Machine-learning estimates, not calculations

compound; theory; remark; work of separation [J/m²]
cubic CoSi₂(111)/cubic BeSe(111)A; estimated r2SCAN+rVV10; this method failed a lab check: work of separation; 1.15
monoclinic Ni₃Sn₄(100)/tetragonal Sr₃Ti₂O₇(001); estimated r2SCAN+rVV10; this method failed a lab check: work of separation; 1.52
hexagonal Ni₃N(0001)/hexagonal LiO(101̄0); estimated r2SCAN+rVV10; this method failed a lab check: work of separation; 0.64
β-Mo₂N(001)/tetragonal ZrH₂(101); estimated r2SCAN+rVV10; -; 2.91
RuAl(110)–NiSi₂(111) (fluorite structure) interface; estimated r2SCAN+rVV10; this method has passed no lab check, and failed one on pairs that react; 3.55
cubic Mo₃Ge(110)/rhombohedral Ni₃C(011̄2); estimated r2SCAN+rVV10; -; 5.21
B2 TiRe(100)/monoclinic BiSe₂(101̄); estimated r2SCAN+rVV10; this method failed a lab check: work of separation; 3.37
monoclinic BiVO₄(010)/antiperovskite K₃OI(100); estimated r2SCAN+rVV10; -; 1.62